compound & symmetry & functional & B$_0$ [GPa] \\
\hline
K$_3$Cu$_2$ZnF$_9$ & P$\bar{3}$m1, #164 & ML-DFT-r2SCAN & 79 \\